Machine-learning estimates, not calculations

formula & system & theory & remark & result \\
\hline
anatase TiO2 & F on the O sublattice and the Mn_Ti substitutional defect side by side & ML-estimated HSE06 & shallow levels aren't counted & ε(+1/0) measured down from the conduction band edge 1.47 eV \\
germanium & K_Ge-Si_Ge pair & ML-estimated HSE06 & shallow levels aren't counted & +1/0 level below the conduction band minimum 0.54 eV \\